bilayer MnS was studied in ML-r2SCAN+rVV10 (remark: this method failed a lab check), where its work of separation equals 0.381 J/m^2.
bilayer Ti2AsSe2 was studied in ML-r2SCAN+rVV10 (remark: this method failed a lab check), where its work of separation equals 0.373 J/m^2.
Within ML-r2SCAN+rVV10, bilayer SnAs2Se4 (remark: this method failed a lab check) is found to have a work of separation of 0.329 J/m^2.
bilayer Nb2CuTe4 was studied in ML-r2SCAN+rVV10 (remark: this method failed a lab check), where its work of separation equals 0.414 J/m^2.
Within ML-r2SCAN+rVV10, bilayer InNiTe3 (remark: this method failed a lab check) is found to have a work of separation of 0.401 J/m^2.
bilayer InSb2Se4Cl was studied in ML-r2SCAN+rVV10 (remark: this method failed a lab check), where its work of separation equals 0.332 J/m^2.
Within ML-r2SCAN+rVV10, bilayer Bi2TeS2 (remark: this method failed a lab check) is found to have a work of separation of 0.278 J/m^2.
Within ML-r2SCAN+rVV10, bilayer CrS3 (remark: this method failed a lab check) is found to have a work of separation of 0.326 J/m^2.
bilayer LuOBr was studied in ML-r2SCAN+rVV10 (remark: this method failed a lab check), where its work of separation equals 0.272 J/m^2.
Within ML-r2SCAN+rVV10, bilayer YGaS3 (remark: this method failed a lab check) is found to have a work of separation of 0.259 J/m^2.
bilayer Hf2AgS4 was studied in ML-r2SCAN+rVV10 (remark: this method failed a lab check), where its work of separation equals 0.350 J/m^2.
Within ML-r2SCAN+rVV10, bilayer PdCu2Se4 (remark: this method failed a lab check) is found to have a work of separation of 0.478 J/m^2.
bilayer TaFeTe4 was studied in ML-r2SCAN+rVV10 (remark: this method failed a lab check), where its work of separation equals 0.360 J/m^2.
Within ML-r2SCAN+rVV10, bilayer MgCdAsCl (remark: this method failed a lab check) is found to have a work of separation of 0.270 J/m^2.
bilayer WRuCl5 was studied in ML-r2SCAN+rVV10 (remark: this method failed a lab check), where its work of separation equals 0.227 J/m^2.
bilayer TaO2Br2 was studied in ML-r2SCAN+rVV10 (remark: this method failed a lab check), where its work of separation equals 0.240 J/m^2.
Within ML-r2SCAN+rVV10, bilayer MnI2 (remark: this method failed a lab check) is found to have a work of separation of 0.198 J/m^2.
Within ML-r2SCAN+rVV10, bilayer Zr2PdSe6 (remark: this method failed a lab check) is found to have a work of separation of 0.326 J/m^2.
bilayer TcTe2 was studied in ML-r2SCAN+rVV10 (remark: this method failed a lab check), where its work of separation equals 0.329 J/m^2.
Within ML-r2SCAN+rVV10, bilayer Mn(OH)2 (remark: this method failed a lab check) is found to have a work of separation of 0.568 J/m^2.
Within ML-r2SCAN+rVV10, bilayer GeTe (remark: this method failed a lab check) is found to have a work of separation of 0.343 J/m^2.
Within ML-r2SCAN+rVV10, bilayer ScI3 (remark: this method failed a lab check) is found to have a work of separation of 0.188 J/m^2.
Within ML-r2SCAN+rVV10, bilayer PdTeSe (remark: this method failed a lab check) is found to have a work of separation of 0.597 J/m^2.
bilayer ZrOSe was studied in ML-r2SCAN+rVV10 (remark: this method failed a lab check), where its work of separation equals 0.329 J/m^2.